# Surrogate-model predictions for known or invented materials

bilayer BaBiSe2F
functional: ML-r2SCAN+rVV10
remark: this method failed a lab check
reversible work of separation per unit interface area: 0.324 J/m²

bilayer Pd2TlSe3
functional: ML-r2SCAN+rVV10
remark: this method failed a lab check
reversible work of separation per unit interface area: 0.526 J/m²

WS2 (2L)
functional: ML-r2SCAN+rVV10
remark: this method failed a lab check
reversible work of separation per unit interface area: 0.344 J/m²

TaCoTe4 (2L)
functional: ML-r2SCAN+rVV10
remark: this method failed a lab check
reversible work of separation per unit interface area: 0.357 J/m²